Approximate values: calculated results with some random noise added.

Within approximate r2SCAN+rVV10 with HSE06 band edges, the E_v(GaS) - E_v(MoS₂) for 1L-MoS₂/1L-GaS (remark: this method failed a lab check: barrier for holes) comes to about -0.90 eV.
In the approximate dielectric-dependent hybrid + spin-orbit coupling description of LaInO3/BaZrO3 on BaZrO3(001), the E_v(LaInO₃) - E_v(BaZrO₃) is about -0.17 eV.
[approximate PBE0] The pair binding energy for C_O (q = +6) + V_O (q = +2) → (C_O–V_O) (q = +8) (> 0 is attractive) for C on O's site next to a vacancy of O in monoclinic ZrO2 (P21/c) (remark: C_O–v_O(+8) is lower with its parts further apart; the host may rearrange around C_O–v_O(+8); C_O–v_O(+8) may not be converged; C_O(+6) may not be converged) is about -2.14 eV.
This section concerns form II of the copper Σ = 19 (116) grain boundary with oxygen occupying interstice 1, whose grain boundary segregation energy per defect in approximate r2SCAN (Ansatz, relaxing) is -1.0 eV.
In this work, the lowest energy found at a separation of 4.31 Å relative to the nearest-neighbor pair (charge state +3) for a pair made of the O vacancy and a substitutional Zr impurity at the In site in bixbyite In₂O₃ (Ia-3, #206) at the approximate r2SCAN level is -0.5 eV.
Note that the approximate r2SCAN ΔE_seg (AlN bulk → interface) for F_i at the AlN/GaN(0001) heterointerface (2.85×10¹⁴ per cm²) is -0.18 eV.
This section concerns a pair made of the Mg vacancy and a substitutional F impurity at the O site in MgO, whose lowest energy found at a separation of 4.7 Å relative to the nearest-neighbor pair (charge state -1) in approximate r2SCAN is about 0.54 eV.
The value we adopt for the approximate r2SCAN 3D migration barrier of Mn migration by the vacancy mechanism in Al (Fm-3m, fcc, on Al's site, paired with a vacancy of Al) is 1.25 eV.
Approximate r2SCAN | a pair made of a substitutional N impurity at the O site and a substitutional Li impurity at the Ga site in β-Ga₂O₃ (C2/m, #12) | pair binding energy for Li_Ga (q = -1) + N_O (q = +1) → (Li_Ga–N_O) (q = 0) (> 0 is attractive) | 1.93 eV
If you need the work per unit area to separate the interface without relaxation for Y3Nb on amorphous HfO2 (remark: a learned potential made the glass), approximate r2SCAN gives 4.15 J m-2.
With exchange and correlation described by approximate r2SCAN, the E_m along [0 0 1] for B migration by the interstitial mechanism in HfSiO4 (I41/amd, zircon-type, charge +3) is 0.9 eV.
Evaluating the (+1/0) defect level above the top of the valence band for a pair made of a substitutional Zr impurity at the Al site and a substitutional Ti impurity at the Al site in AlN with approximate HSE06 gives about 4.1 eV.
According to approximate r2SCAN, the highest solute-jump saddle-point energy E_sp for the Cl–vacancy pair moving on the O sublattice in tetragonal GeO₂ (P4₂/mnm, #136, rutile, q = +3) (remark: The guest and the vacancy have formal charges of one sign, so they may repel, and be kept together only by the definition) equals 0.6 eV.
When a pair made of a substitutional N impurity at the O site and a substitutional Mg impurity at the Si site in quartz (SiO₂) (P3₂21, #154) (remark: Mg_Si–N_O can rearrange into a lower defect) is treated with approximate HSE06, the (−1/−2) defect level above the top of the valence band is 5.1 eV.
